At the ML-DFT (r2SCAN) level, hexagonal Zn₆TaTi₂ [P6/mmm, no. 191] shows a maximum plasma energy ħω_p of 4.50 eV. At the ML-DFT (r2SCAN) level, tetragonal GaPd₁₂Sc₃ [P4/mmm, no. 123] shows a maximum plasma energy ħω_p of 3.91 eV.